Estimated by a model fitted to DFT

Q: What does ML-r²SCAN+rVV10 give for Fm-3m Ag(100) on Pnnm CuSe2(010)?
A: The work per unit area to separate the interface into two free surfaces is 1.1 J/m².

Task: estimate the ML-r²SCAN+rVV10 result for Cmcm YGe3(010) on a Pm-3m Ti3AlN(110) substrate.
Answer: work per unit area to separate the interface into two free surfaces 4.1 J/m²